# Neural-network predictions for materials that may not exist (not calculations)

## orthorhombic Sc3Co4Sb in Pmmm
ML-r²SCAN results
unscreened plasma frequency: 2.88 eV

## fcc copper, single lanthanum impurity atom
ML-r²SCAN results
ΔH_sol (elemental solute reference): 2.32 eV